Output of a DFT surrogate for known or invented materials (not calculations).

AsRu2 [P4/nmm], As–Ru exchange defect, charge: 0 / ML-DFT (r2SCAN) / energy required to interchange two atoms on nearby lattice sites 2.86 eV
Sc2Al3 [I4/mmm], Al and Sc on each other's sites, charge: 0 / ML-DFT (r2SCAN) / energy required to interchange two atoms on nearby lattice sites 1.71 eV
AuPb4 [Ccce], Au–Pb exchange defect, charge: 0 / ML-DFT (r2SCAN) / energy required to interchange two atoms on nearby lattice sites 0.79 eV
ordered In0.5Al0.5Sb [R3m], Al–In exchange defect, charge: 0 / ML-r2SCAN+rVV10 / energy required to interchange two atoms on nearby lattice sites -0.11 eV
Au5In3PPt10Zr3 [P-3m1], Pt–Au exchange defect, charge: 0 / ML-DFT (r2SCAN) / energy required to interchange two atoms on nearby lattice sites 0.14 eV
CPd6 [C2/c], Pd–C exchange defect, charge: 0 / ML-DFT (r2SCAN) / energy required to interchange two atoms on nearby lattice sites 2.50 eV
AlBiCa2O6 [P21/c], Ca–Bi exchange defect, charge: 0 / ML-DFT (r2SCAN) / energy required to interchange two atoms on nearby lattice sites 2.74 eV
K2Na4O5Zn2 [P42/mnm], K–Zn exchange defect, charge: 0 / ML-DFT (r2SCAN) / energy required to interchange two atoms on nearby lattice sites 2.03 eV
YAsO4 (yttrium orthoarsenate) [P3121], As–Y exchange defect, charge: 0 / ML-DFT (r2SCAN) / energy required to interchange two atoms on nearby lattice sites 4.36 eV
PdV2 [I4/mcm], vanadium–palladium anti-site defect pair, charge: 0 / ML-DFT (r2SCAN) / energy required to interchange two atoms on nearby lattice sites 0.71 eV
Bi2GeS4 [R-3m], Bi–Ge exchange defect, charge: 0 / ML-r2SCAN+rVV10 / energy required to interchange two atoms on nearby lattice sites -0.06 eV
B2BeGeN4 [I-4], B–Ge exchange defect, charge: 0 / ML-DFT (r2SCAN) / energy required to interchange two atoms on nearby lattice sites 1.32 eV
PtW3 [Pm-3n], W–Pt exchange defect, charge: 0 / ML-DFT (r2SCAN) / energy required to interchange two atoms on nearby lattice sites 0.83 eV
O5SnZn3 [P63/mmc], Sn–Zn exchange defect, charge: 0 / ML-DFT (r2SCAN) / energy required to interchange two atoms on nearby lattice sites 0.35 eV
Bi2Ca5O2 [P4/mmm], Bi–Ca exchange defect, charge: 0 / ML-r2SCAN+rVV10 / energy required to interchange two atoms on nearby lattice sites 7.37 eV
As2CaO8Sr2 [R-3m], As–Ca exchange defect, charge: 0 / ML-DFT (r2SCAN) / energy required to interchange two atoms on nearby lattice sites 5.82 eV
AlNiO7Y3 [P63], Ni–Al exchange defect, charge: 0 / ML-r2SCAN+U / energy required to interchange two atoms on nearby lattice sites 1.06 eV
Hf5Te4 [I4/m], Te and Hf on each other's sites, charge: 0 / ML-DFT (r2SCAN) / energy required to interchange two atoms on nearby lattice sites 3.77 eV
HfPt9Al2 [P4/mmm], Al and Hf on each other's sites, charge: 0 / ML-DFT (r2SCAN) / energy required to interchange two atoms on nearby lattice sites 0.25 eV
AuKSe2Zn [Cmme], Zn–K exchange defect, charge: 0 / ML-r2SCAN+rVV10 / energy required to interchange two atoms on nearby lattice sites 2.50 eV
GaIr [Pm-3m], Ga–Ir exchange defect, charge: 0 / ML-DFT (r2SCAN) / energy required to interchange two atoms on nearby lattice sites 2.40 eV
As4CaIn2Ti [I-42m], In–Ti exchange defect, charge: 0 / ML-DFT (r2SCAN) / energy required to interchange two atoms on nearby lattice sites 0.77 eV
ScAs (scandium monoarsenide) [P63/mmc], Sc–As exchange defect, charge: 0 / ML-DFT (r2SCAN) / energy required to interchange two atoms on nearby lattice sites 7.78 eV
MnPdSi [Pnma], Mn–Si exchange defect, charge: 0 / ML-DFT (r2SCAN) / energy required to interchange two atoms on nearby lattice sites 1.57 eV